A fitted model's guesses (not first-principles results).

[ML-r2SCAN+rVV10] Pr3TlO (space group Pm-3m, #221), (111) surface: work function = 3.50 eV
[ML-r²SCAN] ZnAl2GeP4 (space group I-42m), temperature: 300: mean lattice thermal conductivity with one isotope of each element at 300 K by the Boltzmann equation in r2SCAN = 40 W/(m K)